Properties predicted by machine learning for real and hypothetical materials (not simulated directly):

We ran ML-HSE06 on C8H12Sc6NiO2S2 [P21/c] and found that its predicted band gap is 2.24 eV.
When Au3Sb on amorphous Al2O3 is calculated with ML-r2SCAN (remark: a learned potential made the glass), the unrelaxed work of separation is 0.43 J/m².
When NbVIn$_{4}$O$_{11}$ (niobium vanadium indium oxide) [C2/m] is calculated with ML-r2SCAN, the hole mass is 2.80 m_e.
We ran ML-r2SCAN on Y$_{3}$HgS$_{2}$ (yttrium mercury sulfide) [P6$_{3}$/mmc] and found that its phonon-limited resistivity at 300 K is 73 μΩ cm.